Estimates for ideal, clean interfaces

compound, theory, remark, work of separation per unit area [J/m^2]
niobium-germanium(100) [Pm-3n] covered by nickel antimonide (10-10) [P63/mmc], estimated r²SCAN+rVV10, -, 2.96
sodium(110) [Im-3m] covered by potassium(110) [Im-3m], estimated r²SCAN+rVV10, -, 0.36
Pt2Si3(0001) [P63/mmc] covered by cobalt aluminide (100) [Pm-3m], estimated r²SCAN+rVV10, -, 5.07
pentavanadium trisilicide (101) [I4/mcm] covered by Hf2Ge(112) [I4/mcm], estimated r²SCAN+rVV10, -, 4.28
Fm-3m Co(111) on I4/mmm Cs2HgO2(001), estimated r²SCAN+rVV10, this method failed a lab check: work of separation, 0.41
calcium zirconate (100) [Pnma] covered by tungsten(110) [Im-3m], estimated r²SCAN+rVV10, this method failed a lab check: work of separation, 2.21
Cmcm SrSn(111) on P-3m1 ZrS2(0001), estimated r²SCAN+rVV10, this method failed a lab check: work of separation, 0.98
aluminum tantalate (010) [Pbcn] covered by divanadium carbide (111) [Pbcn], estimated r²SCAN+rVV10, this method failed a lab check: work of separation, 2.2
aluminum diboride (10-11) [P6/mmm] covered by NbIr(110) [P4/mmm], estimated r²SCAN+rVV10, -, 4.57
P-31m Ta2N(10-10) on P6222 NbGe2(10-11), estimated r²SCAN+rVV10, -, 3.36
Ca3AsN(100) [Pnma] covered by dicobalt silicide (100) [Pnma], estimated r²SCAN+rVV10, this method failed a lab check: work of separation, 2.07
Pbcm CaNb2O4(100) on Pbca PdSe2(001), estimated r²SCAN+rVV10, -, 1.24
molybdenum phosphide (0001) [P-6m2] covered by TiRu(111) [Pm-3m], estimated r²SCAN+rVV10, -, 4.75
Pm-3m TmAu(111) on R-3m Sb(0001), estimated r²SCAN+rVV10, -, 1.77
Ca3GeO(121) [Imma] covered by cadmium chloride (0001) [R-3m], estimated r²SCAN+rVV10, -, 0.56
YbIn(100) [Pm-3m] covered by ytterbium(100) [Fm-3m], estimated r²SCAN+rVV10, -, 2.41